Formula  Symmetry  System  Method  Remark  Result
MoNiPdTi  Pmmm, no. 47  -  ML-DFT (r2SCAN)  -  smallest eigenvalue of the unscreened plasma frequency tensor 4.95 eV
Al2MoO6  P-31m  -  ML-DFT (r2SCAN)  -  vibrational Helmholtz energy A_vib at 200 K 81.3 meV/atom
Cu2GaLaSn  P4/nmm, no. 129  -  ML-DFT (r2SCAN)  -  reflectance at the local minimum of the reflection spectrum 42.4 %
MgO  Fm-3m, no. 225  vacancy on the magnesium sublattice, in the growth that favours it most  ML-r2SCAN with HSE06 band edges  further charges may be stable  formation energy (charge +1, Fermi level at VBM) 4.26 eV
BiBr2  I-43m, no. 217  -  ML-r2SCAN+rVV10  -  widest phononic band gap 20 cm-1
Bi2Cs3F9  P321, no. 150  -  ML-DFT (r2SCAN)  -  r2SCAN band gap before spin-orbit correction 4.90 eV
CaLa6Zn3Ir4Pt4  P2/c  -  ML-DFT (r2SCAN)  -  DOS(EF) 0.400 per eV per atom
LaN3Zr  C2/m, no. 12  -  ML-DFT (r2SCAN)  -  Poisson's ratio σ 0.303